Estimates, from a fitted model

ML-estimated band-gap energy [eV]
CsN3O5 | 3.32
CsZr0.49W1.51O6 | 3.52
SnGdCsS4 | 2.86
RbNbSe1.96S0.04O7 | 4.03
FeH2W3S11 | 1.40
Na2Ge3W3O16 | 3.83
Ca3PBr3 | 3.17
Ge0.28Sn0.72S | 1.28
hexagonal Al0.68In0.32N (P6_3mc, No. 186) | 3.54
AgLa3GeS7 | 2.61
Ti2Dy2S2O5 | 1.85
Cu3PS3.4Se0.6 | 2.13
HgSrSe2 | 1.62
Ba0.94Ca0.06Al2B2O7 | 6.15
Eu4ClO4F3 | 2.93
MgCdTe2 | 2.37